Rough figures, taken from calculations and perturbed at random.

Estimated hole injection barrier for TixZr1−xO2 (x = 0.6) in contact with 4H-SiC (remark: a learned potential made the glass) (approximate r2SCAN with hybrid band edges): 2.42 eV.
With exchange and correlation described by approximate r2SCAN+rVV10 with HSE06 band edges, the Schottky barrier Φ_p for tetragonal Ba3SiO5(110) covered by hexagonal SrAg5(11-21) (remark: this method failed a lab check: a barrier's change between two metals on one substrate) is about 2.22 eV.
Property: Schottky barrier Φ_p; system: a CrB/diamond(110) stack (remark: this method failed its lab check); approximate r2SCAN with HSE06 band edges value: 0.96 eV.
When tetragonal HgCdTe2(001) [zincblende (100)] covered by hexagonal VB2(10-12) (remark: this method failed a lab check: a barrier's change between two metals on one substrate) is treated with approximate r2SCAN+rVV10 with HSE06 band edges, the Schottky barrier Φ_p is 0.88 eV.
The Schottky barrier Φ_p for a Zr5Si3/AlGaSb2(001) stack (remark: this method failed a lab check: a barrier's change between two contacts on one III–V crystal; this method failed a lab check: a barrier's change between two nitrides or other such compounds on Si or Ge), according to approximate r2SCAN with HSE06 band edges, is about 0.42 eV.
The approximate r2SCAN+rVV10 with HSE06 band edges Schottky barrier Φ_p for orthorhombic YScO3(100) covered by cubic NbRh3(110) (remark: this method failed a lab check: a barrier's change between two metals on one substrate) is about 3.7 eV.
In this work, the Schottky barrier Φ_p for a Ho/InAlAs2(001) stack (remark: this method failed a lab check: a barrier's change between two contacts on one III–V crystal; this method failed a lab check: a barrier's change between two nitrides or other such compounds on Si or Ge; 4f levels left out) at the approximate r2SCAN with HSE06 band edges level is 0.4 eV.
Our approximate r2SCAN+rVV10 with HSE06 band edges estimate of the Schottky barrier Φ_p for tetragonal LaSF(001) covered by cubic Co2MnGe(100) (remark: this method failed a lab check: a barrier's change between two metals on one substrate) is about 2.33 eV.
The approximate r2SCAN+rVV10 with HSE06 band edges number for the Schottky barrier Φ_p of I41/amd Sn(110) on Pbca ZnAs(001) (remark: this method failed a lab check: a barrier's change between two metals on one substrate) is 0.37 eV.
For crystalline Hf3Nb on amorphous ZrO2 with 4.5 O/nm² between them (remark: a learned potential made the glass; doubtful), approximate r2SCAN with HSE06 band edges gives the Schottky barrier Φ_p as 4.63 eV.
For LaB6 on 3C-SiC(110) (remark: this method failed its lab check), the Schottky barrier Φ_p at the approximate r2SCAN with HSE06 band edges level of theory is 1.80 eV.
Here the Schottky barrier Φ_p for cubic CuCl(110) covered by hexagonal C(0001) (remark: this method failed a lab check: a barrier's change between two metals on one substrate) is given by approximate r2SCAN+rVV10 with HSE06 band edges as about 1.8 eV.
The value we adopt for the approximate r2SCAN with HSE06 band edges Schottky barrier Φ_p of a Ni2Ga3/InGaAs2(001) stack (remark: this method failed its lab check) is about 0.6 eV.
The approximate r2SCAN with HSE06 band edges functional places the Schottky barrier Φ_p for YIr on AlGaN2(0001) (remark: this method failed its lab check) at about 3.5 eV.
Turning to Ti2Ga3 on InGaP2(110) (remark: this method failed its lab check), the approximate r2SCAN with HSE06 band edges Schottky barrier Φ_p amounts to 0.97 eV.
[approximate r2SCAN with hybrid band edges] The hole injection barrier for NbYO4 in contact with 4H-SiC (remark: a learned potential made the glass) is about 2.8 eV.
The approximate r2SCAN+rVV10 with HSE06 band edges data give the Schottky barrier Φ_p for cubic CaO(100) covered by tetragonal TiAl(101) (remark: this method failed a lab check: a barrier's change between two metals on one substrate) as 3.54 eV.
